film of Pb(111) on delafossite-type PdCoO₂(01−12) by ML-r2SCAN+rVV10 (remark: this method failed a lab check) → work of separation 1.26 J/m²
film of Cu₃Au(111) on cubic perovskite-type KMgF₃(110) by ML-r2SCAN+rVV10 (remark: this method failed a lab check) → work of separation 0.52 J/m²
film of Au(001) on rhombohedral trifluoride-type AlF₃(11−20) by ML-r2SCAN+rVV10 (remark: this method failed a lab check) → work of separation 0.26 J/m²
film of CuAu(101) on Sr-terminated orthorhombic perovskite-type SrHfO₃(101) by ML-r2SCAN+rVV10 (remark: this method failed a lab check) → work of separation 0.97 J/m²